Within ML-HSE06, BaSeP2O8 (space group C2/c) is found to have an estimated band-gap energy of 4.83 eV.